A fitted model's guesses for possibly hypothetical materials (not first-principles results).

MgO₅Ta₂ [C2/m, no. 12] / ML-DFT-HSE06 / predicted VBM–CBM gap 0.82 eV
β-Ga₀.₅Al₁.₅O₃/β-Ga₂O₃ interface, strained to β-Al₀.₅Ga₁.₅O₃ (2̄01) / an ML model of a dielectric-dependent hybrid with spin–orbit coupling (remark: this method failed a lab check) / valence band offset of β-Al₁.₅Ga₀.₅O₃ with respect to β-Ga₂O₃ -0.38 eV
Al₇GaP₈ [F4̄3m, no. 216] / ML-DFT-HSE06 / predicted VBM–CBM gap 2.29 eV
Hf3Zn3N [Fd-3m], neutral Zn vacancy, Zn-rich / ML-DFT-r2SCAN / formation enthalpy 2.10 eV
Ag₄F₇Ir [F4̄3m, no. 216] / ML-DFT-r2SCAN / effective hole mass 10.3 m0
O₃₂PbSn₇Sr₁₆ [P2/m, no. 10], temperature: 300 / ML-DFT-r2SCAN / lattice contribution to the thermal conductivity at room temperature (directional average, single isotope per element, r2SCAN + BTE) 2.66 W/(m K)
amorphous Ta₀.₆₁W₀.₃₉OxNy (N/(N+O) = 0.42) / ML-r2SCAN with HSE06's shift (remark: a learned potential made the glass; this method failed a lab check) / predicted Tauc gap 3.12 eV
Sr₀.₅Ba₀.₅Hf₀.₅Sn₀.₅O₃/KNb₀.₂₅Ta₀.₇₅O₃ interface, strained to SrTiO₃ (001) / an ML model of a dielectric-dependent hybrid with spin–orbit coupling (remark: this method failed a lab check) / conduction band offset of KTa₀.₇₅Nb₀.₂₅O₃ with respect to Sr₀.₅Ba₀.₅Hf₀.₅Sn₀.₅O₃ -3.11 eV
In₀.₈₇₅Al₀.₁₂₅As₀.₆₂₅P₀.₃₇₅/Ga₀.₁₂₅In₀.₈₇₅As interface, strained to InP (001) / ML-HSE06 with spin–orbit coupling (remark: this method failed a lab check) / conduction band offset of In₀.₈₇₅Ga₀.₁₂₅As with respect to In₀.₈₇₅Al₀.₁₂₅As₀.₆₂₅P₀.₃₇₅ -0.33 eV
BeSe₂Zn [P4̄m2, no. 115], at 300 K / ML-r2SCAN+rVV10 / κ_lat without phonon-isotope scattering 26.8 W/(m K)
R-3m MgB9N(10-11) on Pbcn AlTaO4(010) / ML-r2SCAN+rVV10 (remark: this method failed a lab check) / ideal work of separation 1.90 J/m^2
Co₄HfPd [F4̄3m, no. 216], (110) face / ML-DFT-r2SCAN / surface formation energy 2.38 J/m^2